{"formula": "La4AlZn3", "sg": "#5", "xc": "ML-r2SCAN meta-GGA", "bulk resistivity at room temperature [μΩ cm]": 179}
{"formula": "YbAgCuSiTe4", "sg": "#14", "xc": "ML-r2SCAN meta-GGA", "formation energy per atom [eV per atom]": -0.52}
{"formula": "KAsSeO6", "sg": "#163", "xc": "ML-r2SCAN meta-GGA", "low-frequency dielectric constant": 7.2}
{"formula": "AlSO4·H2O", "sg": "#15", "xc": "ML-r2SCAN+U and HSE06", "high-frequency dielectric constant": 2.48}